Task: estimate the ML-r2SCAN result for Ge1 Mn2 Os1 (F-43m, no. 216).
Answer: Debye temperature T_D 296 K

Q: What does ML-r2SCAN give for MgGe(BO3)2 (R-3)?
A: The electron effective mass in the ab plane is 1.01 m0.

Task: estimate the ML-HSE06 result for Cu2 In1 O4 Sc1 (Cm, no. 8).
Answer: refraction index 2.14

Q: What does ML-r2SCAN give for Al2 Ir4 Mg3 Ni1 Ti1 (P3m1, no. 156)?
A: The width of the hyperbolic frequency range is 0.000 eV.

Q: What does ML-r2SCAN give for Cu1 Hf16 Sr8 Ta7 (I4/mmm, no. 139)?
A: The transverse acoustic velocity is 1.71 km s⁻¹.

Q: What does ML-r2SCAN+rVV10 give for the interface between CuZn(110) and KMgF3(110) (remark: this method failed a lab check)?
A: The contact angle is 135 °.

Task: estimate the ML-r2SCAN+D4 result for Mo7 S8 Se8 Ti1 (P3m1, no. 156).
Answer: total density of states (TDOS) at E_F 0.085 per eV per atom

Q: What does ML-r2SCAN give for Ir5 Mo3 (Cmmm, no. 65)?
A: The imaginary part of the interband dielectric function at 0.5 eV is 120.

Q: What does ML-r2SCAN give for Ca2Au3Al6 (P-62m)?
A: The bulk resistivity × electron mean free path is 19.1 ×10⁻¹⁶ Ω m².

Task: estimate the ML-r2SCAN result for Y4MgAs4Te (I4/mmm).
Answer: v_m 3.33 km s⁻¹

Task: estimate the ML-r2SCAN+rVV10 result for Ag1 Au1 In2 Se2 Te2 (C2, no. 5).
Answer: DOS-weighted average phonon frequency ω_av 109 cm⁻¹

Task: estimate the ML-r2SCAN+rVV10 result for a-H-Hf (41 at.% Hf, balance H, density 2.019 g/cm³) (remark: a learned potential made the glass; the potential biases the coordination).
Answer: average coordination number 7.1

Q: What does ML-r2SCAN give for a (110)-oriented Lu2 S3 surface (Ia-3, no. 206)?
A: The mean in-plane tensile surface stress is 0.52 N/m.

Q: What does ML-r2SCAN give for Ge2 Sn1 Yb2 (P4/mbm, no. 127)?
A: The T_vis of a 10 nm film is 23.1 %.

Q: What does ML-r2SCAN+U give for Al1 Fe1 Gd2 O6 (R-3, no. 148)?
A: The predicted direct band gap is 2.84 eV.

Q: What does ML-r2SCAN+rVV10 give for the interface between Sr(111) and α-cristobalite-structured SiO2(111)?
A: The interlayer distance at the interface is 1.38 Å.

Q: What does ML-r2SCAN+rVV10 give for KTlPbO2 (C2/m)?
A: The predicted direct band gap deformation potential ∂E_g,dir/∂ln V is 0.50 eV.

Q: What does ML-r2SCAN+rVV10 give for Ba1 Eu1 F2 I2 (P4mm, no. 99)?
A: The electron effective mass in the ab plane is 0.47 m0.

Task: estimate the ML-r2SCAN result for C6 Ca3 Sc2 V1 (P-4m2, no. 115).
Answer: volume-normalized absorption cross section of a small nanosphere in water (400–700 nm) 19.2 μm²/μm³

Task: estimate the ML-r2SCAN+U and HSE06 result for Cu6 O12 Se1 Te1 (R3, no. 146).
Answer: Δn 0.060

Q: What does ML-r2SCAN and r2SCAN+rVV10 give for BaSrMgAsP (Cmc21)?
A: The frequency of the highest polar LO mode is 330 cm⁻¹.

Task: estimate the ML-r2SCAN result for Y3ScTe4Pd8Pt4 (P4/mmm).
Answer: imaginary part of the interband dielectric function at 3 eV 14.5

Q: What does ML-r2SCAN+rVV10 give for the interface between Ta(110) and Sc2Si2O7(111) (remark: this method failed a lab check)?
A: The contact angle is 111 °.

Task: estimate the ML-r2SCAN shifted to the HSE06 gap result for Ca2 F7 In1 (P21/c, no. 14).
Answer: double refraction at long wavelengths 0.0067

Q: What does ML-r2SCAN give for Na1 S3 Si1 Sr3 (Pban, no. 50)?
A: The mean energy of the longitudinal polar phonons is 31.7 meV.

Q: What does ML-HSE06 give for Be2 Mg1 Mn4 O11 (P-4, no. 81)?
A: The min(E_non-FM) − E_FM is -5 meV per magnetic atom.

Q: What does ML-r2SCAN shifted to the HSE06 gap give for Ag2 O6 Te1 Th1 (R-3, no. 148)?
A: The direct-transition absorption coefficient α(589 nm) is 0.0 per μm.

Task: estimate the ML-r2SCAN+rVV10 with HSE06 band edges result for rhombohedral PrAlO3(11-20)/trigonal La2O3(0001) (remark: 4f levels left out).
Answer: conduction band offset of PrAlO3 with respect to La2O3 -0.36 eV

Q: What does ML-r2SCAN+rVV10 with HSE06 band edges give for zircon-type NbBO4(110)/rhombohedral AlF3(0001)?
A: The conduction band offset of NbBO4 with respect to AlF3 is -3.38 eV.

Task: estimate the ML-r2SCAN shifted to the HSE06 gap result for F5 Ge1 Tl1 (C2/c, no. 15).
Answer: birefringence Δn at 589 nm 0.030

Task: estimate the ML-r2SCAN+rVV10 result for Cl6 Fr2 Pt1 Sn1 (I4/mmm, no. 139).
Answer: electron effective mass in the ab plane 0.86 m0

Task: estimate the ML-r2SCAN+SOC result for SiO(SeO3) (Pnma).
Answer: SOC-corrected r2SCAN band gap 4.85 eV